Estimates from a network trained on simulations for known or invented materials (not first-principles results).

Formula & Method & Unrelaxed interfacial cleavage energy [J/m²] \\
\hline
monolayer α-In2Se3 (octahedral In down) on Pb(100) & ML-r2SCAN+rVV10 & 0.5 \\
1L-Bi2Se3 on a niobium(110) electrode & ML-r2SCAN+rVV10 & 5.3 \\
1L-HfSe2 on a gold(111) electrode & ML-r2SCAN+rVV10 & 0.6 \\
monolayer BiOI on Sn(100) & ML-r2SCAN+rVV10 & 0.3 \\